Surrogate-model predictions

The 1NN complex of In substituting for Ga with the Mo_Ga substitutional defect in cubic GaAs was studied in ML-estimated HSE06 (remark: shallow levels aren't counted), where its ε(+1/0) measured down from the conduction band edge equals 0.6 eV.